# Predictions of a model fitted to DFT

| crystal | space group | case | theory | formation energy of a pair of neighbouring anti-site defects [eV] |
|---|---|---|---|---|
| hexagonal lanthanum phosphide | P6₃/mmc | phosphorus–lanthanum anti-site defect pair, charge: 0 | ML-DFT (r2SCAN) | 7.58 |
| As2S3 | C2/m | As and S on each other's sites, charge: 0 | ML-r2SCAN+rVV10 | 1.76 |
| Nb2Ni | I4/mcm | Ni and Nb on each other's sites, charge: 0 | ML-DFT (r2SCAN) | 1.96 |
| orthorhombic Cu₂ZnO₃ | Pmmn | copper–zinc anti-site defect pair, charge: 0 | ML-DFT (r2SCAN) | 0.56 |
| monoclinic Sr₃La₃In₃HgS₁₃ | Cc | sulfur–lanthanum anti-site defect pair, charge: 0 | ML-DFT (r2SCAN) | 3.97 |
| Ag2MgTiSe4 | Aea2 | Ag and Mg on each other's sites, charge: 0 | ML-DFT (r2SCAN) | 0.18 |
| AlTaO4 | C2/m | Al and Ta on each other's sites, charge: 0 | ML-DFT (r2SCAN) | 2.00 |
| Ba8TiSO12 | Amm2 | Ti and O on each other's sites, charge: 0 | ML-DFT (r2SCAN) | 8.51 |
| IrTiAl | Cmcm | Ti and Ir on each other's sites, charge: 0 | ML-DFT (r2SCAN) | 1.96 |
| orthorhombic Ruddlesden–Popper La4310 | Cmce | lanthanum–nickel anti-site defect pair, charge: 0 | ML-r2SCAN+U | 4.82 |
| LaAu3S3 | Fddd | La and Au on each other's sites, charge: 0 | ML-DFT (r2SCAN) | 2.32 |
| rhombohedral La₂IrTe | R3m | iridium–tellurium anti-site defect pair, charge: 0 | ML-DFT (r2SCAN) | 1.35 |
| orthorhombic Pd₂B | Pnma | boron–palladium anti-site defect pair, charge: 0 | ML-DFT (r2SCAN) | 4.48 |
| Zr3Ni3C5 | P63/mmc | Ni and Zr on each other's sites, charge: 0 | ML-DFT (r2SCAN) | 4.03 |
| monoclinic Sr₃La₄O₉ | Cc | lanthanum–strontium anti-site defect pair, charge: 0 | ML-DFT (r2SCAN) | -0.06 |
| monoclinic BIn₂As₃ | Cc | indium–boron anti-site defect pair, charge: 0 | ML-DFT (r2SCAN) | 0.90 |
| PbAl4O7 | C2/c | Al and Pb on each other's sites, charge: 0 | ML-DFT (r2SCAN) | 3.78 |
| Sr3Al | Cmcm | Al and Sr on each other's sites, charge: 0 | ML-DFT (r2SCAN) | 1.81 |
| trigonal palladium diantimonide | P-3m1 | palladium–antimony anti-site defect pair, charge: 0 | ML-r2SCAN+rVV10 | 2.09 |
| orthorhombic YSc₂Zn₉Ga₂₄ | Pnma | zinc–yttrium anti-site defect pair, charge: 0 | ML-DFT (r2SCAN) | 1.35 |
| monoclinic TlMnSc₄S₈ | Cm | manganese–scandium anti-site defect pair, charge: 0 | ML-DFT (r2SCAN) | -0.11 |
| orthorhombic NbPt₁₆ | Cmcm | niobium–platinum anti-site defect pair, charge: 0 | ML-DFT (r2SCAN) | 0.92 |
| monoclinic Ca₂HfIrO₆ | C2/m | iridium–hafnium anti-site defect pair, charge: 0 | ML-DFT (r2SCAN) | 0.56 |
| cubic PbLa | Fm-3m | lead–lanthanum anti-site defect pair, charge: 0 | ML-r2SCAN+rVV10 | 2.87 |